All values below are estimates from a machine-learned model of what the named method would give, not calculations or measurements. Some random noise has been added.

Estimated r2SCAN predicts the relaxed work of separation for V-ended aluminium diboride-type VB2(0001) coated with Pt3Sn(111), with B impurities at 6.0e14 cm⁻² at the boundary (remark: not checked against measurements) to be about 4.28 J/m².
Modelling As on a host lattice site at the interface that Si(111) forms with Fe3Si (remark: an idealized interface) with estimated r2SCAN, one finds that the bulk-to-interface transfer energy (dopant energy at the best interface site minus that in the semiconductor) is about -1.1 eV.
In the estimated r2SCAN+rVV10 description of the Ru(0001)/rock salt-type MgO(001) interface with an amount of N equivalent to 0.13 ML (remark: this method failed a lab check: a work of adhesion's change between two substrates), the relaxed adhesion energy (work per area to split the interface, minimized over which surface keeps the impurity) is 0.9 J/m2.
The estimated HSE06 result for the incremental interstitial binding energy of germanium containing the Cu interstitial attached to the dopant-decorated vacancy C4V (remark: all defects neutral) is about 2.8 eV.
For reference, the estimated HSE06 association energy (energy released on pairing, with all species neutral) for an interstitial Li atom adjacent to the Sb-on-O substitution in zircon, ZrSiO4 is about 2.4 eV.
Checked the estimated r2SCAN relaxed film-substrate work of separation for the Cu(001)/VSi-ended V3Si(001) (A15 structure) interface after the addition of 0.46 ML of B (remark: not checked against measurements) and got 3.47 J/m2.
Note on the Hf2Si/Ge(001) interface with interstitial Ti (remark: an idealized interface): dopant segregation energy with estimated r2SCAN is -2.82 eV.
Going by estimated r2SCAN, the relaxed separation work (lower of the values for leaving the impurity on the film or on the substrate) for the Sn(100)/WB(110) (α-MoB structure) boundary decorated with 10.7 atoms of H per square nanometre (remark: not checked against measurements) should be 0.39 J/m².
Going by estimated r2SCAN, the separation energy per unit area (after relaxation, impurity kept on the side that minimizes the energy) for Pd(111) on delafossite-type PtCoO2(01-12) with N at 2.9 atoms per nm² trapped beneath the film (remark: not checked against measurements) should be about 1.7 J/m2.
In estimated r2SCAN, the segregation energy (dopant energy at the best interface site minus that inside the semiconductor) associated with Pd3B on Si(001) with Zn at a site normally held by Si at the interface (remark: an idealized interface) is -2.2 eV.
Note that the estimated r2SCAN work of separation (relaxed, with the impurity staying on whichever surface gives the lower energy) for the Sc(0001)/In2O3(110) (bixbyite structure) interface with N at an areal density of 2.1 nm^-2 (remark: not checked against measurements) is 5.8 J/m2.
Estimated HSE06 predicts the defect-pair binding energy for Au substituting for Al with Re on the La sublattice as its nearest neighbour in rhombohedral LaAlO3 (remark: all defects neutral) to be 1.9 eV.
Estimated r2SCAN | Er on Si(111) with interstitial W at the interface (remark: an idealized interface) | segregation energy (minimum dopant energy over interface sites minus its energy within the semiconductor) | -1.09 eV
With estimated HSE06, the complex binding energy (sum of the two neutral formation energies minus that of the neutral pair) for P substituting for Zn and the Li-on-Zn substitution side by side in zinc-blende ZnSe is 2.7 eV.
Here the interstitial trapping energy for the Cu_i defect trapped by a monovacancy with three Be substituted in its first shell in silicon (remark: all defects neutral) is given by estimated HSE06 as 2.3 eV.
Q: What is the estimated r2SCAN dopant segregation energy (positive if the dopant prefers the semiconductor interior to every interface site) for a substitutional Sb atom at the interface that Si(001) forms with ZrGe2 (remark: an idealized interface)? A: about -0.9 eV.
Result for HfSiO4(101) (zircon structure) coated with Cu(001), with 6.9e14 Cr atoms per square centimetre at the boundary (remark: this method failed a lab check: a work of adhesion's change between two substrates), estimated r2SCAN+rVV10 level, work of separation after relaxation: 2.38 J/m².
